Compound, Space group, Functional, Formation energy [eV per atom]
TbYMgCu2Sn2, P3m1, ML-DFT (r2SCAN), -0.57
cubic Pt2Ga4Zn2Mg3Ca2, F-43m, ML-DFT (r2SCAN), -0.52
monoclinic ZrRhBa2O6, P2_1/c, ML-DFT (r2SCAN), -2.72
trigonal Li6O4, P3m1, ML-r2SCAN0, -1.76
monoclinic Cu3B2P3O15H3, Cc, ML-DFT (r2SCAN), -1.85
triclinic C16H12Si2GeO5, P-1, ML-r2SCAN+rVV10, -0.39
orthorhombic Zn2SrO3, Cmc2_1, ML-HSE06+D3, -2.00
hexagonal LaCa2Te, P-62m, ML-r2SCAN+rVV10, -0.87
cubic KCsI2, Fd-3m, ML-DFT (r2SCAN), -1.70
trigonal In7Be3Sc4LaO4, P-3m1, ML-DFT (r2SCAN), -1.47
monoclinic TiPb2S6, C2/m, ML-r2SCAN+rVV10, -0.66
tetragonal BaCd7Sr8O16, P4/mbm, ML-DFT (r2SCAN), -2.17
hexagonal caesium cadmium chloride, P6_3/mmc, ML-r2SCAN+U+rVV10, -1.81
rhombohedral InNCs3F3, R3c, ML-DFT (r2SCAN), -1.96
rhombohedral HgMg4S5, R3m, ML-r2SCAN+rVV10, -1.33
BaGeO2(SO4), P-1, ML-DFT (r2SCAN), -2.09